Approximate values from a learned model.

Task: estimate the ML-r2SCAN meta-GGA result for BiTi on amorphous Al2O3 (remark: a learned potential made the glass; this method failed a lab check).
Answer: effective work function (EWF) 4.11 eV